Machine-learning estimates, not calculations

P-3m1 CaMg2Bi2(10-11) on C2/m Y2Si2O7(110) / surrogate r2SCAN+rVV10 / W_sep 0.9 J m⁻²
film of Ca(001) on MgTiO3(10−14) / surrogate r2SCAN+rVV10 (remark: this method failed a lab check: a work of adhesion's change between two substrates) / W_sep 1.4 J m⁻²
C2/m TaSb2(001)/I4/mmm Pt2Si(101) stack / surrogate r2SCAN+rVV10 / W_sep 3 J m⁻²
I-4 Cu2ZnSnSe4(100)/I4/mmm Ba2ZrO4(001) stack / surrogate r2SCAN+rVV10 / W_sep 0.4 J m⁻²
P4/mcc NbTe4(100)/P2/c LuTaO4(11-1) stack / surrogate r2SCAN+rVV10 (remark: this method failed a lab check: work of separation) / W_sep 0.4 J m⁻²
Immm Ti3B4(001)/Im-3m Li(110) stack / surrogate r2SCAN+rVV10 / W_sep 1.7 J m⁻²
Pm-3m SmRh(100)/P63/mmc BaAgSb(10-10) stack / surrogate r2SCAN+rVV10 (remark: this method failed a lab check: work of separation) / W_sep 1.7 J m⁻²
Fd-3m ZrW2(110)/Fd-3m LuIr2(110) stack / surrogate r2SCAN+rVV10 / W_sep 6.2 J m⁻²